Surrogate-model predictions

## monoclinic hafnium dioxide [P21/c], Nb incorporated on the Hf sublattice adjacent to Si incorporated on the O sublattice
surrogate HSE results
pairing energy for (Nb_Hf-Si_O)′′′ formed from Nb_Hf′ + Si_O′′ (positive = bound): 0.2 eV

## θ-aluminium oxide, O-vacancy-assisted migration of O-site Se, q = +2
ML-estimated HSE results
migration barrier: 2.58 eV

## 4H-carborundum, Ge incorporated on the Si sublattice adjacent to Li incorporated on the C sublattice
ML-predicted HSE results
pairing energy for (Ge_Si-Li_C)^•• formed from Ge_Si^× + Li_C^•• (positive = bound): 0.41 eV

## elemental silicon-I, Li interstitial adjacent to a Li interstitial
ML-predicted HSE results
pairing energy for p-type limit, E_F = E_v (positive = bound): -0.39 eV

## carbon (C) [Fd-3m], Cr at a substitutional site adjacent to P at a substitutional site
surrogate HSE results
remark: shallow levels aren't counted
charge-state transition level (+/2+) referenced to the VBM: 1.05 eV

## hexagonal gallium(III) nitride, Y incorporated on the Ga sublattice adjacent to a K interstitial
estimated HSE results
pairing energy for E_F = E_v + E_g/2 (positive = bound): 0.11 eV

## c-indium sesquioxide, P incorporated on the O sublattice adjacent to S incorporated on the O sublattice
estimated HSE results
remark: shallow levels aren't counted
charge-state transition level (+/3+) referenced to the VBM: 1.59 eV

## cuprite dicopper oxide, F incorporated on the O sublattice adjacent to Na incorporated on the Cu sublattice
surrogate HSE results
remark: shallow levels aren't counted
charge-state transition level (0/+) referenced to the VBM: 0.9 eV

## monoclinic ZrO2 [P21/c], In on Zr's site next to interstitial C
surrogate HSE results
remark: shallow levels aren't counted
charge-state transition level (0/3+) referenced to the VBM: 3.04 eV

## zinc-blende ZnTe, Zn-vacancy-assisted migration of Zn-site Nb, q = -1
ML-r²SCAN results
migration barrier: 1.54 eV

## rutile titania, interstitial F (F_i) diffusion, q = -1
estimated HSE results
migration barrier: 0.58 eV

## zinc-blende ZnSe, Ba incorporated on the Zn sublattice adjacent to Si incorporated on the Zn sublattice
ML-estimated HSE results
pairing energy for (Ba_Zn-Si_Zn)^•• formed from Ba_Zn^× + Si_Zn^•• (positive = bound): 0.29 eV

## CuAu-type In0.5Ga0.5As, Hf incorporated on the Ga sublattice adjacent to a Co interstitial, alloy in an ordered configuration
ML-HSE results
pairing energy for E_F = E_v + E_g/2 (positive = bound): -0.19 eV

## zinc-blende cadmium(II) telluride, F incorporated on the Te sublattice adjacent to Mn incorporated on the Cd sublattice
ML-estimated HSE results
pairing energy for neutral defects (positive = bound): 0.93 eV

## diamond-cubic Ge [Fd-3m], Be on Ge's site next to Si on Ge's site
ML-predicted HSE results
pairing energy for E_F = E_v + E_g/2 (positive = bound): -0.11 eV

## wurtzite aluminium nitride, Ga incorporated on the N sublattice adjacent to a vanadium interstitial
ML-HSE results
remark: shallow levels aren't counted
charge-state transition level (2-/-) referenced to the VBM: 5.35 eV

## 2H-molybdenum(IV) sulfide, Hf incorporated on the Mo sublattice adjacent to Si incorporated on the S sublattice
ML-HSE results
pairing energy for (Hf_Mo-Si_S)′ formed from Hf_Mo′ + Si_S^× (positive = bound): 0.35 eV

## alpha-stannous oxide [P4/nmm], C incorporated on the O sublattice adjacent to Ga incorporated on the Sn sublattice
estimated HSE results
pairing energy for n-type limit, E_F = E_c (positive = bound): 0.26 eV

## fluorite calcium difluoride, Be incorporated on the Ca sublattice adjacent to Si incorporated on the F sublattice
estimated HSE results
remark: shallow levels aren't counted
charge-state transition level (-/0) referenced to the VBM: 5.2 eV

## zinc-blende gallium(III) phosphide, P-vacancy-assisted migration of P-site C, q = -2
ML-HSE results
migration barrier: 2.67 eV

## sinoite (disilicon dinitride oxide), Mg incorporated on the Si sublattice adjacent to S incorporated on the N sublattice
ML-estimated HSE results
remark: shallow levels aren't counted
charge-state transition level (0/+) referenced to the VBM: 0.98 eV

## ordered Hf0.5Zr0.5O2 [Pc], Ba incorporated on the Zr sublattice adjacent to a Hf vacancy, alloy in an ordered configuration
ML-estimated HSE results
pairing energy for Fermi level at the host's own trapped hole's level (positive = bound): 1.77 eV

## beta-Si3N4 [P63/m], B on Si's site next to Li on Si's site
ML-predicted HSE results
remark: shallow levels aren't counted
charge-state transition level (0/+) referenced to the VBM: 0.32 eV

## zinc-blende SiGe [F-43m], B on Si's site next to N on Ge's site, an ordered alloy
surrogate HSE results
remark: shallow levels aren't counted
charge-state transition level (-/0) referenced to the VBM: 0.75 eV